At the ML-DFT-r2SCAN level, Cd2(VO3)(OH)3 (space group P-62m) shows a ΔE_f of -1.6 eV per atom.
At the ML-r²SCAN+U level, CaNi3O4 (space group Ama2) shows a ΔE_f of -1.6 eV per atom.
According to ML-DFT-r2SCAN, Sc2Ni3B6RhC2 (space group Immm) has a ΔE_f of -0.5 eV per atom.
According to ML-DFT-r2SCAN, Al6Ga2SiSn6 (space group Pnma) has a ΔE_f of 0.1 eV per atom.
According to ML-r²SCAN+rVV10, YCu3Al2 (space group P6/mmm) has a ΔE_f of -0.4 eV per atom.
According to ML-r²SCAN+rVV10, Na2MgTe2 (space group Ibam) has a ΔE_f of -1.1 eV per atom.
At the ML-r²SCAN+rVV10 level, PbF2 (lead difluoride) (space group I4_1/amd) shows a ΔE_f of -2.5 eV per atom.
According to ML-DFT-r2SCAN, Sr2SiSb4 (space group I-42d) has a ΔE_f of -0.6 eV per atom.